Estimates, from a fitted model

For each compound: ML-estimated isotropic shear modulus [GPa]; ML-estimated volume per atom [Å³]; ML-estimated highest phonon frequency [meV]; ML-estimated polycrystalline bulk modulus [GPa]
Fe2.925Ca0.081Mg0.069Nd0.03Al1.87Si3O12 94 9.6 126 178
TlB2 46.5 13.1 126 90
Cu2SiO4 54 10.6 118 96
SrH4SeO6 15.4 11.5 304 36.3
ClLi3O15V4Zr2 31.3 13.9 121 62
IrGaGe 64 15.7 35.3 164
LiNiHg2F5 20.3 13.9 71.6 54
Dy2BaAl2O7 96 12.2 93.8 162
Ba7Zn8Sb10 23.5 30 22.0 41.6
Ti6PtGeC4 115 12.2 83.6 193
monoclinic InCl3 (#12) 7.6 27 38.3 13.5
Ba0.3Ca0.12Mn2.13Al1.98Fe0.47Si3O12 95 10.2 126 173
CaP2 33.0 21 55.2 50
AlY3Ga2 43.1 24 34.3 71
CaTl2 19.0 28 18.4 36.9
K2IrH6 10.3 14.6 265 17.5